Learned estimates of DFT results for known or invented materials

ML-r2SCAN+rVV10 gives Na$_2$MgSc$_2$Te$_5$ in C2/m a bulk elastic modulus of 39 GPa.